Estimated by a model fitted to DFT

L10 NbIr (101) on hexagonal Ta2GaC (0001) | ML-estimated r²SCAN+rVV10 | work of separation: 5.2 J/m^2
monoclinic TiO (20-1) on fcc Pb (111) | ML-estimated r²SCAN+rVV10 | work of separation: 1.3 J/m^2
P4/mbm Hf3Si2(110) on Fm-3m Rh(111) | ML-estimated r²SCAN+rVV10 | work of separation: 5.4 J/m^2
hexagonal YCu5 (11-21) on tetragonal HfH2 (101) | ML-estimated r²SCAN+rVV10 | work of separation: 2.3 J/m^2
cubic BAs (110) on orthorhombic Sr2Si (100) | ML-estimated r²SCAN+rVV10 | work of separation: 0.9 J/m^2
orthorhombic Ir2Si (100) on TiSi2 (010) [Fddd] | ML-estimated r²SCAN+rVV10 | work of separation: 4.3 J/m^2
Ir (001) in contact with RuO2 (100) (rutile type) | ML-estimated r²SCAN+rVV10 (remark: this method has passed no lab check, and failed one on pairs that react) | work of separation: 2.9 J/m^2
Fm-3m NbC(100) on P63/mmc LiO(10-12) | ML-estimated r²SCAN+rVV10 (remark: this method failed a lab check: work of separation) | work of separation: 3.7 J/m^2